compound; space group; case; functional; result
ZrVGe2; P-3m1; (01-13) surface; ML-r2SCAN meta-GGA; work function 4.17 eV
In2GaBP4; I-42m, no. 121; (100) facet; ML-r2SCAN meta-GGA; surface energy 0.81 J/m²
AcMnO3; Pm-3m, no. 221; -; ML-r2SCAN+rVV10; plasma frequency 3.28 eV
Sm3Mg4Ta4; Immm, no. 71; -; ML-r2SCAN, quasi-harmonic to first order; mean linear thermal expansion at 300 K by r2SCAN 11.0 10⁻⁶/K